CeEr₃Po₆ (P2₁/m) (T = 300 K) was studied in ML-r2SCAN, where its κ_lat without phonon-isotope scattering equals 1.16 W/mK.
Within ML-r2SCAN, B6As (R-3m) (at 300 K) is found to have a κ_lat without phonon-isotope scattering of 159 W/mK.
Within ML-r2SCAN, Au₃Li₆Na₃S₂Se₄ (R3̄c) is found to have a Tr(κ_L)/3 of the isotopically pure material at room temperature (BTE, r2SCAN functional) of 1.09 W/mK.
CN₂O₂Tm₂ (P3̄m1) (T = 300 K) was studied in ML-r2SCAN, where its κ_lat without phonon-isotope scattering equals 9.3 W/mK.
Rb4SbMo4As3Se24 (P4/m) (temperature: 300) was studied in ML-r2SCAN, where its Tr(κ_L)/3 of the isotopically pure material at room temperature (BTE, r2SCAN functional) equals 0.319 W/mK.
Within ML-r2SCAN, lead metasilicate (PbSiO₃) (I4/m) (temperature: 300) is found to have a Tr(κ_L)/3 of the isotopically pure material at room temperature (BTE, r2SCAN functional) of 1.37 W/mK.
As₄Ba₃Si (Pnma) (temperature: 300) was studied in ML-r2SCAN+rVV10, where its Tr(κ_L)/3 of the isotopically pure material at room temperature (BTE, r2SCAN functional) equals 0.97 W/mK.
Within ML-r2SCAN, CaMgO₄Sn (Imma) (T = 300 K) is found to have a κ_lat without phonon-isotope scattering of 8.7 W/mK.
Within ML-r2SCAN+U, C₆H₁₂CaMnO₁₂ (C2/c) (T = 300 K) is found to have a κ_lat without phonon-isotope scattering of 1.26 W/mK.
Within ML-r2SCAN, AuAlS (P21/c) (at 300 K) is found to have a κ_lat without phonon-isotope scattering of 11.1 W/mK.
AuOSeY (P2₁) (T = 300 K) was studied in ML-r2SCAN, where its κ_lat without phonon-isotope scattering equals 1.92 W/mK.
Within ML-r2SCAN, In₂Li₁₀O₁₁Te (R3) (temperature: 300) is found to have a Tr(κ_L)/3 of the isotopically pure material at room temperature (BTE, r2SCAN functional) of 4.2 W/mK.
Ca₂GeO₃S₃Si (R3̄c) (T = 300 K) was studied in ML-r2SCAN, where its κ_lat without phonon-isotope scattering equals 1.57 W/mK.
PuS₄Tl₂Y (P2/m) (T = 300 K) was studied in ML-r2SCAN+rVV10, where its κ_lat without phonon-isotope scattering equals 1.48 W/mK.
Within ML-r2SCAN, Mg₂N₃Ta (C2/c) (T = 300 K) is found to have a κ_lat without phonon-isotope scattering of 21.6 W/mK.
Al₃F₁₂LiRb₂ (R3̄m) (T = 300 K) was studied in ML-r2SCAN, where its κ_lat without phonon-isotope scattering equals 1.80 W/mK.
Within ML-r2SCAN, Na₂PtS₂ (Cmc2₁) (temperature: 300) is found to have a Tr(κ_L)/3 of the isotopically pure material at room temperature (BTE, r2SCAN functional) of 2.89 W/mK.
Within ML-r2SCAN, AlCs₂KSb₂ (P1̄) (T = 300 K) is found to have a κ_lat without phonon-isotope scattering of 0.41 W/mK.
Within ML-r2SCAN+rVV10, I₄NaY (Pbcn) (T = 300 K) is found to have a κ_lat without phonon-isotope scattering of 0.47 W/mK.
Within ML-r2SCAN+D4, platinum disulfide (PtS₂) (Pnma) is found to have a Tr(κ_L)/3 of the isotopically pure material at room temperature (BTE, r2SCAN functional) of 58 W/mK.
Within ML-r2SCAN, aluminum arsenate (AlAsO₄) (C2/m) is found to have a Tr(κ_L)/3 of the isotopically pure material at room temperature (BTE, r2SCAN functional) of 30.6 W/mK.
BeMgS₂ (P4̄m2) (temperature: 300) was studied in ML-r2SCAN, where its Tr(κ_L)/3 of the isotopically pure material at room temperature (BTE, r2SCAN functional) equals 34 W/mK.
Within ML-r2SCAN+rVV10, InLa₃S₆ (Cmc2₁) (temperature: 300) is found to have a Tr(κ_L)/3 of the isotopically pure material at room temperature (BTE, r2SCAN functional) of 2.71 W/mK.
Mg₅MnSe₆ (C2/m) was studied in ML-r2SCAN+rVV10, where its Tr(κ_L)/3 of the isotopically pure material at room temperature (BTE, r2SCAN functional) equals 5.2 W/mK.